Estimated by a model fitted to DFT

According to surrogate HSE06 hybrid DFT, the complex formed by a B atom occupying a Si lattice site and vanadium at an interstitial site in zincblende Si₀.₅Ge₀.₅ (F4̄3m, #216) (atomically ordered alloy) has a pairing energy for neutral pair from neutral constituents (> 0 is attractive) of 1.46 eV.
At the estimated HSE06 hybrid DFT level, a nearest-neighbor As_Ge–Pt_Ge pair in diamond-cubic germanium (Fd3̄m, #227) shows a pairing energy for neutral pair from neutral constituents (> 0 is attractive) of 0.92 eV.
At the ML-predicted HSE06 hybrid DFT level, P on Hf's site next to W on Zr's site in HfZrO4 (Pc) (an ordered alloy) shows a pairing energy for Fermi level at the host's own trapped hole's level (> 0 is attractive) of 0.48 eV.
At the estimated HSE06 hybrid DFT level, Ti on Zn's site next to interstitial Ni in wurtzite ZnO (P63mc) shows a pairing energy for Ti_Zn⁺² + Niᵢ⁺² → (Ti_Zn–Niᵢ)⁺⁴ (> 0 is attractive) of -1.9 eV.
At the surrogate HSE06 hybrid DFT level, the complex formed by a Ga atom occupying a Si lattice site and vanadium at an interstitial site in α-quartz silicon(IV) oxide shows a pairing energy for Ga_Si⁻¹ + vanadiumᵢ⁻¹ → (Ga_Si–vanadiumᵢ)⁻² (> 0 is attractive) of -0.24 eV.
At the estimated HSE06 hybrid DFT level, Sn on Ge's site next to interstitial H in rutile GeO2 (P42/mnm) shows a pairing energy for Sn_Ge⁰ + Hᵢ⁺¹ → (Sn_Ge–Hᵢ)⁺¹ (> 0 is attractive) of 0.01 eV.
At the ML-predicted HSE06 hybrid DFT level, a nearest-neighbor Ga_C–Va_C pair in carbon (Fd3̄m, #227) shows a pairing energy for Ga_C⁻¹ + Va_C⁻² → (Ga_C–Va_C)⁻³ (> 0 is attractive) of 6.52 eV.
According to ML-predicted HSE06 hybrid DFT, a nearest-neighbor As_O–Ta_Al pair in α-aluminum(III) oxide has a pairing energy for As_O⁺³ + Ta_Al⁺² → (As_O–Ta_Al)⁺⁵ (> 0 is attractive) of -1.49 eV.